| Compound | Space group | Theory | Imaginary dielectric function ε_2 (interband only) at 3 eV |
|---|---|---|---|
| Ca4Mg6Ga4Ir | I4/mmm | ML-DFT-r2SCAN | 9 |
| SrZnAl2Ag | Imm2 | ML-DFT-r2SCAN | 12 |
| Ca2Rh5AlGa2 | P4/mmm | ML-DFT-r2SCAN | 9 |
| Y2Ir4SnP3 | P-4m2 | ML-DFT-r2SCAN | 14 |
| Ca2Zn | C2/m | ML-DFT-r2SCAN | 2.6 |
| RhIrZn3 | Cmcm | ML-DFT-r2SCAN | 11 |
| Mn3In3Si2SnGe4Te2 | I4/mmm | ML-DFT-r2SCAN | 19 |
| Sr2Pd3Ge5 | Ibam | ML-DFT-r2SCAN | 9 |
| Ca3Ti2Zn6Pt3Au4 | P-3m1 | ML-DFT-r2SCAN | 9 |
| CaLaMg8Sb4 | I4/mmm | ML-DFT-r2SCAN | 15 |
| LaIrZn | C2/m | ML-DFT-r2SCAN | 16 |
| Sc3ZrF8 | P3m1 | ML-DFT-r2SCAN | 0.8 |